Machine-learning estimates, not calculations

a trigonal Ag2F(10-10)/orthorhombic Sr3Sn2O7(100) junction was studied in surrogate r²SCAN+rVV10 (remark: this method failed a lab check: work of separation), where its work per unit area to separate the interface into two free surfaces equals 1.19 J/m^2.

P-3m1 Sm2O2S(01-11) on Fd-3m Si(100) was studied in surrogate r²SCAN+rVV10, where its work per unit area to separate the interface into two free surfaces equals 1.33 J/m^2.

Within surrogate r²SCAN+rVV10, I4/mcm CoSn2(101) on P-3m1 La2O2Se(01-11) (remark: this method failed a lab check: work of separation) is found to have a work per unit area to separate the interface into two free surfaces of 0.58 J/m^2.

a hexagonal Nb2AlC(10-10)/tetragonal SnO2(110) junction was studied in surrogate r²SCAN+rVV10 (remark: this method failed a lab check: work of separation), where its work per unit area to separate the interface into two free surfaces equals 2.07 J/m^2.

a cubic LiZn(110)/cubic Al(111) junction was studied in surrogate r²SCAN+rVV10, where its work per unit area to separate the interface into two free surfaces equals 1.8 J/m^2.

a hexagonal LaGa2(10-12)/monoclinic ZrTe3(001) junction was studied in surrogate r²SCAN+rVV10, where its work per unit area to separate the interface into two free surfaces equals 1.32 J/m^2.

a trigonal SrZn2P2(0001)/tetragonal Sr4As2O(001) junction was studied in surrogate r²SCAN+rVV10, where its work per unit area to separate the interface into two free surfaces equals 1.13 J/m^2.

Within surrogate r²SCAN+rVV10, Ni(001) on InTaO4(−111) (wolframite structure) (remark: this method failed a lab check: a work of adhesion's change between two substrates) is found to have a reversible work per unit area to separate the interface into two free surfaces of 1.82 J/m^2.

a trigonal Li2ZrF6(10-10)/tetragonal AuI(001) junction was studied in surrogate r²SCAN+rVV10, where its work per unit area to separate the interface into two free surfaces equals 0.17 J/m^2.

Within surrogate r²SCAN+rVV10, a cubic NbO(110)/orthorhombic LaInO3(100) junction (remark: this method failed a lab check: work of separation) is found to have a work per unit area to separate the interface into two free surfaces of 2.15 J/m^2.

Within surrogate r²SCAN+rVV10, P21/c Pb2O3(10-1) on Fddd Sc2Te3(001) is found to have a work per unit area to separate the interface into two free surfaces of 1.22 J/m^2.

a cubic TiN(100)/cubic Pb(100) junction was studied in surrogate r²SCAN+rVV10, where its work per unit area to separate the interface into two free surfaces equals 0.78 J/m^2.

a hexagonal BaAgSb(0001)/rhombohedral CdCl2(0001) junction was studied in surrogate r²SCAN+rVV10, where its work per unit area to separate the interface into two free surfaces equals 0.3 J/m^2.

a cubic Mo(110)/rhombohedral KYS2(0001) junction was studied in surrogate r²SCAN+rVV10 (remark: this method failed a lab check: work of separation), where its work per unit area to separate the interface into two free surfaces equals 0.3 J/m^2.

I213 Hg3S2Cl2(100) on P4/nmm BiOCl(001) was studied in surrogate r²SCAN+rVV10, where its work per unit area to separate the interface into two free surfaces equals 0.23 J/m^2.

a cubic HoTl(111)/trigonal SrSb2O6(11-20) junction was studied in surrogate r²SCAN+rVV10 (remark: this method failed a lab check: work of separation), where its work per unit area to separate the interface into two free surfaces equals 3.87 J/m^2.

Cmcm HfGe2(001) on P63/mmc Zr2N2S(0001) was studied in surrogate r²SCAN+rVV10 (remark: this method failed a lab check: work of separation), where its work per unit area to separate the interface into two free surfaces equals 1.57 J/m^2.

Pm-3m Ti3AlC(110) on Cmcm DyCl3(010) was studied in surrogate r²SCAN+rVV10 (remark: this method failed a lab check: work of separation), where its work per unit area to separate the interface into two free surfaces equals 1.37 J/m^2.

Within surrogate r²SCAN+rVV10, Pm-3m ThRh3(100) on I4/mcm SrS2(112) (remark: this method failed a lab check: work of separation) is found to have a work per unit area to separate the interface into two free surfaces of 3.18 J/m^2.

Within surrogate r²SCAN+rVV10, Pm-3m LiTl(110) on Fm-3m Al(110) is found to have a work per unit area to separate the interface into two free surfaces of 1.33 J/m^2.

an orthorhombic PtGe(101)/rhombohedral Bi4Se3(0001) junction was studied in surrogate r²SCAN+rVV10, where its work per unit area to separate the interface into two free surfaces equals 1 J/m^2.

Within surrogate r²SCAN+rVV10, I-4 Cu2ZnSnS4(001) on P-4m2 Ga2AsP(001) [zincblende (100)] is found to have a work per unit area to separate the interface into two free surfaces of 1.7 J/m^2.

a cubic BaZrO3(100)/orthorhombic PdSe2(001) junction was studied in surrogate r²SCAN+rVV10, where its work per unit area to separate the interface into two free surfaces equals 0.66 J/m^2.

a hexagonal CuS(0001)/trigonal ZrSe2(0001) junction was studied in surrogate r²SCAN+rVV10 (remark: this method failed a lab check: work of separation), where its work per unit area to separate the interface into two free surfaces equals 0.87 J/m^2.

R-3c Al2O3(0001) on P-3m1 CaMg2Bi2(0001) was studied in surrogate r²SCAN+rVV10, where its work per unit area to separate the interface into two free surfaces equals 2.16 J/m^2.

a cubic BAs(111)A/rhombohedral CrGeTe3(0001) junction was studied in surrogate r²SCAN+rVV10, where its work per unit area to separate the interface into two free surfaces equals 0.45 J/m^2.

Within surrogate r²SCAN+rVV10, a tetragonal NbIr(101)/tetragonal TiAl3(112) junction is found to have a work per unit area to separate the interface into two free surfaces of 4.36 J/m^2.

a tetragonal Sr4P2O(110)/tetragonal K2PtCl4(100) junction was studied in surrogate r²SCAN+rVV10, where its work per unit area to separate the interface into two free surfaces equals 0.65 J/m^2.

a cubic YZn(100)/cubic Si(110) junction was studied in surrogate r²SCAN+rVV10 (remark: this method failed a lab check: work of separation), where its work per unit area to separate the interface into two free surfaces equals 3.22 J/m^2.

a trigonal Ti2O(0001)/tetragonal Pd4Se(100) junction was studied in surrogate r²SCAN+rVV10, where its work per unit area to separate the interface into two free surfaces equals 5.51 J/m^2.

an orthorhombic FeAl3Si2(001)/tetragonal Gd2BiO2(001) junction was studied in surrogate r²SCAN+rVV10, where its work per unit area to separate the interface into two free surfaces equals 2.28 J/m^2.

a cubic TaIr3(110)/hexagonal Ru(0001) junction was studied in surrogate r²SCAN+rVV10, where its work per unit area to separate the interface into two free surfaces equals 4.99 J/m^2.